Estimated by a model fitted to DFT

tetragonal YSi2 (103) on tetragonal Hf5Te4 (110); ML-estimated r2SCAN+rVV10; work of separation (WoS): 1.08 J/m^2
orthorhombic LaRh (010) on cubic CdS (110); ML-estimated r2SCAN+rVV10 (remark: this method failed a lab check: work of separation); work of separation (WoS): 1.33 J/m^2
I4/mcm Ta2Ni(101) on Fm-3m Pt(111); ML-estimated r2SCAN+rVV10; work of separation (WoS): 5.87 J/m^2
orthorhombic Cu3Ge (001) on hexagonal Tb (0001); ML-estimated r2SCAN+rVV10; work of separation (WoS): 2.93 J/m^2
cubic Mo (110) on trigonal Ta2N (10-10); ML-estimated r2SCAN+rVV10; work of separation (WoS): 4.37 J/m^2
I4/mcm Nb5Si3(101) on Cmc21 Si2N2O(100); ML-estimated r2SCAN+rVV10 (remark: this method failed a lab check: work of separation); work of separation (WoS): 3.38 J/m^2
Pm-3m BaMoO3(100) on Pm-3n Nb3Pt(100); ML-estimated r2SCAN+rVV10; work of separation (WoS): 3.3 J/m^2
cubic Nb (110) on cubic NbN (100); ML-estimated r2SCAN+rVV10; work of separation (WoS): 3.18 J/m^2
P21/m Nb2Se3(10-1) on P4/mmm MnPd(110); ML-estimated r2SCAN+rVV10; work of separation (WoS): 1.38 J/m^2
film of Be (0001) on Mo-ended CuAl2-type Mo2B (001); ML-estimated r2SCAN+rVV10 (remark: this method has passed no lab check, and failed one on pairs that react); interfacial cleavage energy: 4.58 J/m^2
I41/a HfGeO4(001) on P-3m1 TiS2(0001); ML-estimated r2SCAN+rVV10; work of separation (WoS): 0.24 J/m^2
rhombohedral PtTe (0001) on tetragonal SnF4 (001); ML-estimated r2SCAN+rVV10 (remark: this method failed a lab check: work of separation); work of separation (WoS): 0.19 J/m^2
cubic YPt3 (110) on orthorhombic LaLuO3 (100); ML-estimated r2SCAN+rVV10 (remark: this method failed a lab check: work of separation); work of separation (WoS): 2.34 J/m^2
hexagonal NiAs (10-11) on hexagonal Hf (0001); ML-estimated r2SCAN+rVV10; work of separation (WoS): 4.01 J/m^2
Fm-3m Ag(111) on I41/amd Mo2N(101); ML-estimated r2SCAN+rVV10; work of separation (WoS): 2.84 J/m^2
I4/mcm Pt3Ge(211) on C2/m Sc2Si2O7(110); ML-estimated r2SCAN+rVV10 (remark: this method failed a lab check: work of separation); work of separation (WoS): 0.84 J/m^2
Ba(110) on YF3(001) (β-YF3 structure); ML-estimated r2SCAN+rVV10 (remark: this method failed a lab check: a work of adhesion's change between two substrates); interfacial cleavage energy: 0.84 J/m^2
orthorhombic BiF3 (010) on rhombohedral GaF3 (01-12); ML-estimated r2SCAN+rVV10; work of separation (WoS): 0.75 J/m^2
C2/m As2Te3(201) on F-43m ZnTe(110); ML-estimated r2SCAN+rVV10; work of separation (WoS): 0.23 J/m^2
I4/mcm Hf2Ge(101) on Cm ScAl3N4(010) [wurtzite (11-20)]; ML-estimated r2SCAN+rVV10 (remark: this method failed a lab check: work of separation); work of separation (WoS): 2.28 J/m^2
tetragonal CuBSe2 (101) on tetragonal HfO2 (101); ML-estimated r2SCAN+rVV10; work of separation (WoS): 0.73 J/m^2
I-4 Ni3P(101) on P42/mnm TaO2(100); ML-estimated r2SCAN+rVV10; work of separation (WoS): 1.63 J/m^2
F-43m SiC(110) on P-43m Cu3TaTe4(110); ML-estimated r2SCAN+rVV10; work of separation (WoS): 1.02 J/m^2
tetragonal CsAgO (100) on tetragonal BaTe2 (101); ML-estimated r2SCAN+rVV10; work of separation (WoS): 0.62 J/m^2
tetragonal Co2B (211) on rhombohedral NaInSe2 (10-14); ML-estimated r2SCAN+rVV10 (remark: this method failed a lab check: work of separation); work of separation (WoS): 1.28 J/m^2
orthorhombic Pb2OClF (111) on rhombohedral NaScO2 (10-14); ML-estimated r2SCAN+rVV10; work of separation (WoS): 0.74 J/m^2
cubic NdTe (100) on hexagonal Ta2AlC (0001); ML-estimated r2SCAN+rVV10; work of separation (WoS): 2.2 J/m^2
rhombohedral PtCoO2 (11-20) on hexagonal NbN (10-10); ML-estimated r2SCAN+rVV10; work of separation (WoS): 2.02 J/m^2
SiO2 (101) [P41212] on orthorhombic FeP2 (010); ML-estimated r2SCAN+rVV10; work of separation (WoS): 2.04 J/m^2
hexagonal WC (11-20) on trigonal Ti6O (0001); ML-estimated r2SCAN+rVV10; work of separation (WoS): 6.35 J/m^2
cubic Cu3NbSe4 (110) on cubic PbTiO3 (100); ML-estimated r2SCAN+rVV10; work of separation (WoS): 0.62 J/m^2
hexagonal ZrTe (10-11) on cubic SmRh (110); ML-estimated r2SCAN+rVV10; work of separation (WoS): 2.45 J/m^2